Surrogate-model predictions

Au(111)/CuInSe2(103) interface; estimated r²SCAN+rVV10 (remark: this method failed a lab check: work of separation); work of separation: 1.25 J/m^2
NiCl2(0001)/t-HfO2(101) interface; estimated r²SCAN+rVV10; work of separation: 0.39 J/m^2
P21/m Ir4Si5(001) on R-3m KLaS2(0001); estimated r²SCAN+rVV10 (remark: this method failed a lab check: work of separation); work of separation: 0.36 J/m^2
Rh(001) coating on Ca-ended CaTiO3(010) (orthorhombic perovskite type); estimated r²SCAN+rVV10 (remark: this method failed a lab check: a work of adhesion's change between two substrates); work of separation: 1.31 J/m^2
ThGe(100)/NdTe(100) interface; estimated r²SCAN+rVV10; work of separation: 1.61 J/m^2
NiSi2(111)/IrO2(110) interface; estimated r²SCAN+rVV10; work of separation: 3.28 J/m^2
BaGeO3(001)/KInTe2(211) interface; estimated r²SCAN+rVV10; work of separation: 0.61 J/m^2
ZrH2(101)/NbAs(001) interface; estimated r²SCAN+rVV10; work of separation: 3.17 J/m^2
Fm-3m Co(100) on Pna21 CdP2(100); estimated r²SCAN+rVV10 (remark: this method failed a lab check: work of separation); work of separation: 2.57 J/m^2
Ag2F(01-11)/NbAs2(001) interface; estimated r²SCAN+rVV10; work of separation: 2.37 J/m^2
P42/nmc Nb4O5(100) on Pm-3m Ca3SnO(110); estimated r²SCAN+rVV10 (remark: this method failed a lab check: work of separation); work of separation: 2.27 J/m^2
AgGaSe2(103)/LiRhO2(0001) interface; estimated r²SCAN+rVV10; work of separation: 0.49 J/m^2
BaGeF6(11-20)/CuAlS2(101) interface; estimated r²SCAN+rVV10; work of separation: 0.41 J/m^2
Pm-3m RuAl(100) on P-43m Cu3VS4(100); estimated r²SCAN+rVV10 (remark: this method failed a lab check: work of separation); work of separation: 2.72 J/m^2
NiO(100)/PbSe(100) interface; estimated r²SCAN+rVV10; work of separation: 0.72 J/m^2
cubic PbTiO3(100)/AlP(100) interface; estimated r²SCAN+rVV10; work of separation: 1.97 J/m^2
Cr(100)/ZrRu(100) interface; estimated r²SCAN+rVV10; work of separation: 4.53 J/m^2
Ta2B(101)/hexagonal C(0001) interface; estimated r²SCAN+rVV10; work of separation: 1.29 J/m^2
ZrS(001)/SmRh(111) interface; estimated r²SCAN+rVV10; work of separation: 1.67 J/m^2
SrNbO3(010)/CuS2(110) interface; estimated r²SCAN+rVV10; work of separation: 1.91 J/m^2
TbN(100)/Na2HgO2(001) interface; estimated r²SCAN+rVV10; work of separation: 1.55 J/m^2
K3P(10-10)/RbLuO2(0001) interface; estimated r²SCAN+rVV10; work of separation: 0.5 J/m^2
Ti2O3(01-12)/ZnO(11-20) interface; estimated r²SCAN+rVV10 (remark: this method failed a lab check: work of separation); work of separation: 2.5 J/m^2
Sb2S3(101)/RbF(100) interface; estimated r²SCAN+rVV10; work of separation: 0.27 J/m^2
Zr2InN(0001)/MgBe2N2(0001) interface; estimated r²SCAN+rVV10 (remark: this method failed a lab check: work of separation); work of separation: 1.38 J/m^2
CrSb(10-10)/Nb5Se4(110) interface; estimated r²SCAN+rVV10; work of separation: 0.88 J/m^2
PtSb(10-10)/FeNi(101) interface; estimated r²SCAN+rVV10; work of separation: 2.33 J/m^2
Pm-3m NiAl(110) on C2/m CoGe(110); estimated r²SCAN+rVV10; work of separation: 3.27 J/m^2
Fe4N(110)/β-Co(100) interface; estimated r²SCAN+rVV10; work of separation: 4.68 J/m^2
CuAl2(101)/Pt(111) interface; estimated r²SCAN+rVV10; work of separation: 4.46 J/m^2
I41/amd MoB(001) on Fm-3m Rh(100); estimated r²SCAN+rVV10; work of separation: 5.25 J/m^2
TiAl3(112)/Rh2O3(010) interface; estimated r²SCAN+rVV10 (remark: this method failed a lab check: work of separation); work of separation: 3.89 J/m^2